# Values estimated by a neural network for known or invented materials

ML-r²SCAN run on Y2Rh4ZnSn3 in P-4m2 finished: plasmonic quality −ε1/ε2 at 633 nm = 0.15